A fitted model's guesses for real and hypothetical materials (not calculations)

- glassy Ge7Sb17Se76: an ML model of a learned potential mass density ρm 4.63 g/cc